Estimates, from a fitted model

# ML-estimated band gap [eV]
YbBiO3 [Pnma] = 3.21
Ca6GdI3O30P6 = 4.96
AlBaO4Pr = 5.54
strontium telluride Sr3Te4 [I-43d] = 1.15
Bi2K3Nb3O12 = 3.21
barium scandium gallium telluride Ba2ScGaTe5 = 0.98
Ag8GdIn2K3S10 = 1.92
zinc cadmium telluride Zn0.95Cd0.05Te [F-43m] = 2.23
ClMn2N = 2.76
InO6Sb0.9Ta0.1Sr2 = 4.07
P2S3 = 3.11
FeKS4Si = 1.86
potassium cesium chloride K0.75Cs0.25Cl = 8.18
zinc manganese oxide Zn0.35Mn2.65O4 = 2.23
rubidium cesium indium arsenide Rb2.9Cs0.1InAs2 = 0.93
In6SbAs5 = 0.23
K0.75Rb0.25OH = 5.34
barium nickel vanadium oxide BaNiV2O7 = 2.01
Sn0.7425Ge0.2475In0.02Ga0.02Te = 0.40
Cs1.94Rb0.06AgIBr2 = 3.51
SiSe1.3S0.7 = 2.37
B5NaO9Sr = 4.88
Ca0.9Mg0.1S2N7 = 4.37
Rb2Se0.95S0.05 = 2.32
GeSr2Se3 = 2.05
strontium tin hafnium oxide Sr3Sn0.98Hf0.02O = 0.58
lead cadmium iodide Pb0.53Cd0.47I2 = 2.69
PbTe0.9Se0.1 = 0.26
CsSn0.87Ge0.13Br3 = 1.84
Cl0.04H1.96 = 13.05
magnesium copper oxide Mg0.41Cu0.59O [Fm-3m] = 1.42
Bi3BrFe2S7 = 0.72